Surrogate-model predictions

{"formula": "P6/mmm YB2(10-10) on Pm-3m HoTl(110)", "xc": "ML-estimated r2SCAN+rVV10", "work per unit area to separate the interface into two free surfaces [J/m^2]": 3.28}
{"formula": "cubic SrTl(100) on a tetragonal CdGeAs2(100) substrate", "xc": "ML-estimated r2SCAN+rVV10", "remark": "this method failed a lab check: work of separation", "work per unit area to separate the interface into two free surfaces [J/m^2]": 1.71}
{"formula": "TaN(11-20) (P-62m) on a tetragonal LaOCl(001) substrate", "xc": "ML-estimated r2SCAN+rVV10", "remark": "this method failed a lab check: work of separation", "work per unit area to separate the interface into two free surfaces [J/m^2]": 0.33}
{"formula": "Al(111) on N-ended Ta2N(−12−11) (ε-Fe2N structure)", "xc": "ML-estimated r2SCAN+rVV10", "remark": "this method has passed no lab check, and failed one on pairs that react", "reversible work per unit area to separate the interface into two free surfaces [J/m^2]": 2.61}
{"formula": "L12 ScRh3(100) on a tetragonal ZnGeAs2(100) substrate", "xc": "ML-estimated r2SCAN+rVV10", "remark": "this method failed a lab check: work of separation", "work per unit area to separate the interface into two free surfaces [J/m^2]": 3.16}
{"formula": "orthorhombic RuB2(110) on a cubic KMgF3(110) substrate", "xc": "ML-estimated r2SCAN+rVV10", "remark": "this method failed a lab check: work of separation", "work per unit area to separate the interface into two free surfaces [J/m^2]": 1.06}
{"formula": "P63/mmc Sr(10-11) on P-62m SrAs(10-10)", "xc": "ML-estimated r2SCAN+rVV10", "remark": "this method failed a lab check: work of separation", "work per unit area to separate the interface into two free surfaces [J/m^2]": 1.15}
{"formula": "cubic In2O3(110) on a cubic ZnAl2O4(110) substrate", "xc": "ML-estimated r2SCAN+rVV10", "work per unit area to separate the interface into two free surfaces [J/m^2]": 1.8}
{"formula": "hexagonal Nb3S4(10-10) on a tetragonal YB4(001) substrate", "xc": "ML-estimated r2SCAN+rVV10", "work per unit area to separate the interface into two free surfaces [J/m^2]": 2.23}
{"formula": "Fm-3m ZrN(100) on I-42d CuInSe2(110)", "xc": "ML-estimated r2SCAN+rVV10", "remark": "this method failed a lab check: work of separation", "work per unit area to separate the interface into two free surfaces [J/m^2]": 1.26}
{"formula": "trigonal Ti6O(0001) on a hexagonal Y5Ge3(0001) substrate", "xc": "ML-estimated r2SCAN+rVV10", "work per unit area to separate the interface into two free surfaces [J/m^2]": 2.94}
{"formula": "tetragonal ZrAl3(001) on an orthorhombic PtF4(010) substrate", "xc": "ML-estimated r2SCAN+rVV10", "remark": "this method failed a lab check: work of separation", "work per unit area to separate the interface into two free surfaces [J/m^2]": 4.19}
{"formula": "tetragonal NbP(103) on a tetragonal MgF2(110) substrate", "xc": "ML-estimated r2SCAN+rVV10", "remark": "this method failed a lab check: work of separation", "work per unit area to separate the interface into two free surfaces [J/m^2]": 0.35}
{"formula": "Cu3Au-type PaIr3(100) on a monoclinic Al2O3(100) substrate", "xc": "ML-estimated r2SCAN+rVV10", "remark": "this method failed a lab check: work of separation", "work per unit area to separate the interface into two free surfaces [J/m^2]": 0.97}
{"formula": "rock-salt NdSb(100) on a h-YInO3(10-10) substrate", "xc": "ML-estimated r2SCAN+rVV10", "remark": "this method failed a lab check: work of separation", "work per unit area to separate the interface into two free surfaces [J/m^2]": 1.45}
{"formula": "Mo-terminated Mo2B(001)/CuPd(110) interface", "xc": "ML-estimated r2SCAN+rVV10", "remark": "this method has passed no lab check, and failed one on pairs that react", "reversible work per unit area to separate the interface into two free surfaces [J/m^2]": 4.42}
{"formula": "rhombohedral Ti8C5(01-12) on a cubic SrCl2(111) substrate", "xc": "ML-estimated r2SCAN+rVV10", "remark": "this method failed a lab check: work of separation", "work per unit area to separate the interface into two free surfaces [J/m^2]": 0.46}
{"formula": "Cc Cu2SiSe3(010) on Fm-3m K2SiF6(110)", "xc": "ML-estimated r2SCAN+rVV10", "work per unit area to separate the interface into two free surfaces [J/m^2]": 0.32}
{"formula": "orthorhombic NbB(001) on a β-WP2(021) substrate", "xc": "ML-estimated r2SCAN+rVV10", "work per unit area to separate the interface into two free surfaces [J/m^2]": 3.11}
{"formula": "F-43m GaAs(110) on F-43m NdPdBi(110)", "xc": "ML-estimated r2SCAN+rVV10", "work per unit area to separate the interface into two free surfaces [J/m^2]": 1.14}
{"formula": "Fm-3m TiC(100) on P-3m1 CaMg2N2(0001)", "xc": "ML-estimated r2SCAN+rVV10", "remark": "this method failed a lab check: work of separation", "work per unit area to separate the interface into two free surfaces [J/m^2]": 1.4}
{"formula": "cubic LaPb3(110) on an orthorhombic NiSi(001) substrate", "xc": "ML-estimated r2SCAN+rVV10", "work per unit area to separate the interface into two free surfaces [J/m^2]": 2.19}
{"formula": "LaPO4(001)/TiN(001) interface", "xc": "ML-estimated r2SCAN+rVV10", "remark": "this method failed a lab check: a work of adhesion's change between two substrates", "reversible work per unit area to separate the interface into two free surfaces [J/m^2]": 0.88}
{"formula": "MAX-phase Ti2AlN(0001) on a cubic Nb3Sn(110) substrate", "xc": "ML-estimated r2SCAN+rVV10", "work per unit area to separate the interface into two free surfaces [J/m^2]": 4.07}